Estimates for ideal, clean interfaces

surrogate r2SCAN+rVV10 gives Pt(100)/cubic CdS(111)A (remark: this method failed a lab check: work of separation) an interface separation energy of 2.1 J m-2. surrogate r2SCAN+rVV10 predicts that Rh(100)/CoSi2(110) has an interface separation energy of 4.8 J m-2. surrogate r2SCAN+rVV10 gives P21/m NbSe3(001) on Fm-3m Ac(111) an interface separation energy of 2.1 J m-2. surrogate r2SCAN+rVV10 predicts that MoP(10-11)/PrMg2(110) has an interface separation energy of 3 J m-2. surrogate r2SCAN+rVV10 gives PdCu3(111)/Ge2ON2(010) (remark: this method failed a lab check: work of separation) an interface separation energy of 2 J m-2. surrogate r2SCAN+rVV10 gives TaN(10-10) [P-6m2]/Co2MnSi(111) an interface separation energy of 2.9 J m-2. surrogate r2SCAN+rVV10 predicts that Sr2Nb2O7(010)/TmOI(001) has an interface separation energy of 0.3 J m-2. surrogate r2SCAN+rVV10 gives HoRh(100)/Ta3Al2C(110) an interface separation energy of 4.7 J m-2.